ML estimates (not calculations):

Compound; Symmetry; Functional; Shear modulus [GPa]
P3O7F; No. 65; ML-r²SCAN; 38.6